Per our discussion, Pt0.8Pd0.2 (Fm-3m) has an ML-estimated a lattice parameter of 4.012 Å.
La<sub>2</sub>VO<sub>4</sub>(PO<sub>4</sub>) datasheet
ML-estimated elastic constant C12 (typ.): 63 GPa
RT ML-estimated stiffness coefficient C12 of EuIn5Rh: 28 GPa
Likewise, Sr3Er2(PS4)4 [Pbcn] possesses an ML-estimated bandgap of 3.24 electron volts.
Importantly, the ML-estimated forbidden gap of Cs2MgGeSe4 is 2.71 electron volts.
The accepted ML-estimated high-frequency permittivity of Sr<sub>6</sub>Mg<sub>6</sub>ZrO<sub>14</sub> is 3.4.
For YCu<sub>3.24</sub>Ga<sub>8.76</sub>, the room-temperature ML-estimated elastic constant C11 is 151 GPa.
fwiw the ML-estimated band gap of Fe<sub>0.17</sub>Zr<sub>0.8</sub>Sn<sub>0.2</sub>Se<sub>2</sub> is 0.08 electron-volts
Using Au<sub>0.28</sub>Pd<sub>0.72</sub>Te<sub>2</sub>? Its ML-estimated bulk modulus is 62 GPa.
Hint: K<sub>2</sub>Ni<sub>2</sub>PdCl<sub>8</sub> has an ML-estimated melting point T_m of 730 K.
P<sub>3</sub>HO<sub>4</sub> (P2<sub>1</sub>/c)'s ML-estimated index of refraction is 1.53.
For the model, SrMg(ZrO<sub>3</sub>)<sub>2</sub> gets an ML-estimated formation enthalpy of -3.59 eV/atom.